Ti2Fe2CuPtGa2 in P-4m2; ML-r²SCAN; elastic stiffness C11 266 GPa
HoYSe3 in Pnma, absolute temperature 300 K; ML-r²SCAN+rVV10; lattice contribution to the thermal diffusivity 0.98 mm²/s
MgAl2Se4(0001) grown on SrCaSi(100); ML-r²SCAN+rVV10; dipole potential step across the interface 0.97 eV
ScRu2Si in Cmcm; ML-r²SCAN; elastic stiffness C11 289 GPa
Zr2CuAl in R3m; ML-r²SCAN+rVV10; ε_2 at 1 eV excluding the intraband (Drude) term 38.3
BP3O9 in P21/c, (011) surface; ML-r²SCAN; predicted surface electronic gap 4.14 eV
Ag6SeI4 in P4/mnc; ML-HSE; Δn 0.050
LaNi2Ga3 in P6/mmm; ML-r²SCAN; spectral width of the hyperbolic regime 0.000 eV
Al3SbF6 in Fmmm; ML-r²SCAN shifted to the HSE06 gap; predicted absorption onset relative to the band gap 0.447 eV
Cs2NaFe(CN)6 in P21/c, (010) surface plane, from the bulk band edges; ML-HSE; electron affinity (EA) 4.80 eV
PuTi3O8 in P-1; ML-r²SCAN; infrared intensity sum 19774 km/mol
Ta5Fe3O10 in Cmmm; ML-r²SCAN; negative of the ratio of the real to the imaginary part of the permittivity at 633 nm 0.00